Surrogate-model predictions for known or invented materials (not simulated directly).

## orthorhombic AlNiY(100) surface (Pbcm, No. 57)
ML-r²SCAN results
work function: 2.87 eV

## P42/mnm GeO2(101) on C2/c Li3TaO4(001)
ML-r²SCAN+rVV10 with HSE06 band edges results
valence band step from Li3TaO4 to GeO2: 0.51 eV